Estimates for ideal, clean interfaces

[ML-estimated r2SCAN+rVV10] HfRu(110) (Pm3̄m)/zirconium tritelluride (001) (P2₁/m) junction: ideal work of separation = 1.81 J m-2
[ML-estimated r2SCAN+rVV10] barium titanate (210) (P4mm)/KTbS₂(101̄4) (R3̄m) junction: ideal work of separation = 1.28 J m-2
[ML-estimated r2SCAN+rVV10] ruthenium aluminide (110) deposited on pentatungsten trisilicide (101) (W5Si3 structure) (remark: this method has passed no lab check, and failed one on pairs that react): ideal work of separation = 4.29 J m-2
[ML-estimated r2SCAN+rVV10] niobium carbide (100) (Fm3̄m)/magnesium antimonate (100) (P4₂/mnm) junction (remark: this method failed a lab check: work of separation): ideal work of separation = 1.92 J m-2
[ML-estimated r2SCAN+rVV10] lithium(110) deposited on bismuth oxychloride (001) (matlockite structure) (remark: this method failed a lab check: a work of adhesion's change between two substrates): ideal work of separation = 0.92 J m-2
[ML-estimated r2SCAN+rVV10] cobalt aluminide (110) deposited on Y-terminated yttrium diboride (0001) (aluminium diboride structure) (remark: this method has passed no lab check, and failed one on pairs that react): ideal work of separation = 3.12 J m-2
[ML-estimated r2SCAN+rVV10] antimony(0001) deposited on molybdenum monoboride (110) (α-MoB structure) (remark: this method has passed no lab check, and failed one on pairs that react): ideal work of separation = 1.26 J m-2
[ML-estimated r2SCAN+rVV10] magnesium antimonate (100) (P4₂/mnm)/calcium oxide (100) (Fm3̄m) junction: ideal work of separation = 0.66 J m-2